Surrogate-model predictions

monoclinic HfO2 [P21/c], Ti on the Hf site next to an extra, interstitial Cu atom / estimated HSE06 / binding energy (attraction positive) for Ti_Hf(0) + Cu_i(+2) → Ti_Hf–Cu_i(+2) 0.39 eV
zinc-blende GaAs, diffusing Ta interstitials [+2] / estimated r2SCAN / diffusion barrier 1.84 eV
α-quartz SiO2, Fe_Si-Se_O complex / ML-estimated HSE06 (remark: shallow levels aren't counted) / thermodynamic +2/+1 level above the valence band 0.85 eV
tetragonal SrTiO3, Ag in place of one Sr atom next to Cd on the Ti site / ML-estimated HSE06 (remark: shallow levels aren't counted) / transition level for -1/-3 relative to the VBM 0.97 eV